Learned estimates of DFT results for real and hypothetical materials (not simulated directly):

formula & symmetry & functional & spin-orbit-corrected cohesive energy E_coh [eV atom⁻¹] \\
\hline
trigonal Au3AgCu4Zr4Mg4 & P3m1 & ML-r²SCAN & 4.00 \\